ML-DFT-r2SCAN predicts that Y7Cr8O24 (Pm, No. 6) has a spin polarisation of current of 100 %. ML-r2SCAN+rVV10 with HSE06 band edges gives a Li dopant on a Cd site in CdMgSe2 (Pmn2_1, No. 31) (growth conditions giving the lowest defect formation energy) (remark: further charges may be stable) a formation energy with Fermi level at valence band top (charge 0) of 1.1 eV. ML-DFT-r2SCAN gives Ca2Zn2Sb2O (P63/mmc) a hole polaron binding of 18 meV. ML-r2SCAN+rVV10 gives InPb4O5 (R3m, No. 160) an estimated gap slope with log volume of 2.3 eV. ML-DFT-r2SCAN gives amorphous Mo-B-In (38 at.% B and 12 at.% In, balance Mo) (remark: a learned potential made the glass) a mean bond length of 2.59 Å. ML-DFT-r2SCAN gives Zr3Zn5 (P4/mmm, No. 123) a volume of 18 Å³ per atom. ML-DFT-r2SCAN predicts that Y2MgSi2GeS4 (P-4m2, No. 115) has a hydrostatic bulk modulus of 81 GPa. ML-DFT-r2SCAN gives PdB26N27 (P1, No. 1) (T = 300 K) a median speed (heat carriers) of 6.1 km/s. ML-DFT-r2SCAN gives CaNi2Fe9 (R-3m, No. 166) a formation energy with spin-orbit coupling of 0.1 eV/atom. ML-DFT-r2SCAN predicts that U12O29 (C2/m, No. 12) has a hydrostatic bulk modulus of 171 GPa. ML-DFT-r2SCAN gives LiBe4SbO7 (P63mc) (at 300 K) a median lifetime (heat carriers) of 32 ps. ML-DFT-r2SCAN predicts that Y3Cu2Si3 (Cmcm, No. 63) has a resistivity times mean free path along best axis of 22 ×10⁻¹⁶ Ω m². ML-r2SCAN shifted to the HSE06 gap gives SrPtO3 (P6_3mc, No. 186) a refractive index at 589 nm (across c) of 2.1. ML-r2SCAN+U and HSE06 gives Sr3Cr2CaO9 (C2, No. 5) a largest longitudinal d of 6 pC/N. ML-HSE06 with spin–orbit coupling gives the In0.5Ga0.5As0.9375Sb0.0625/Ga0.875Al0.125Sb interface on a (001) GaSb substrate an estimated second layer's gap of 0.7 eV. ML-DFT-r2SCAN gives ZrZnGe2 (P4/nmm) (remark: probably metallic, and in good metals electrons carry most of the heat) a minimum lattice thermal conductivity of 1.0 W/(m K).